Machine-learning estimates, not calculations

[surrogate r²SCAN+rVV10] R-3m Bi2Te2S(0001) on Fm-3m PbS(111): interface separation energy = 0.31 J/m²
[surrogate r²SCAN+rVV10] Im-3m Cr(110) on Fd-3m ZnCr2O4(110) (remark: this method failed a lab check: work of separation): interface separation energy = 2.45 J/m²
[surrogate r²SCAN+rVV10] Nb3Pt(111)/Ru(0001) junction: interface separation energy = 4.86 J/m²
[surrogate r²SCAN+rVV10] Na2S(111)/TiO2(101) [P4_2/mnm] junction: interface separation energy = 0.42 J/m²
[surrogate r²SCAN+rVV10] WC(11-20)/MoN(10-11) junction: interface separation energy = 4.62 J/m²
[surrogate r²SCAN+rVV10] MgB-ended MgB2(10−14) with an Y(0001) overlayer (remark: this method has passed no lab check, and failed one on pairs that react): work of interfacial separation per unit area = 2.87 J/m²
[surrogate r²SCAN+rVV10] CuSe2(010)/NaNO3(10-11) junction (remark: this method failed a lab check: work of separation): interface separation energy = 0.21 J/m²
[surrogate r²SCAN+rVV10] Fe(110)/Y5Si3(10-10) junction: interface separation energy = 3.49 J/m²
[surrogate r²SCAN+rVV10] Pm-3m Ti3AlC(100) on Fm-3m CaTe(100) (remark: this method failed a lab check: work of separation): interface separation energy = 0.97 J/m²
[surrogate r²SCAN+rVV10] PtCoO2(01-12)/Zr(0001) junction: interface separation energy = 4.53 J/m²
[surrogate r²SCAN+rVV10] Ti2AlN(0001)/CaCd2As2(0001) junction (remark: this method failed a lab check: work of separation): interface separation energy = 2.58 J/m²
[surrogate r²SCAN+rVV10] P-3m1 PtTe2(0001) on R-3 BaSnF6(11-20) (remark: this method failed a lab check: work of separation): interface separation energy = 0.24 J/m²
[surrogate r²SCAN+rVV10] Im-3m W(110) on F-43m NiMnSb(111): interface separation energy = 3.97 J/m²
[surrogate r²SCAN+rVV10] Cr2AlC(0001)/Fe2O3(0001) junction (remark: this method failed a lab check: work of separation): interface separation energy = 3.45 J/m²
[surrogate r²SCAN+rVV10] LaScO3(001) with a Ce(111) overlayer (remark: this method failed a lab check: a work of adhesion's change between two substrates): work of interfacial separation per unit area = 1.71 J/m²
[surrogate r²SCAN+rVV10] Zr(10-10)/Tc(10-11) junction: interface separation energy = 4.94 J/m²